A fitted model's guesses for real and hypothetical materials.

Crystal	Space group	Method	ΔE_f [eV per atom]
La2Pt3PdAs4	P-4m2	ML-r2SCAN	-1.04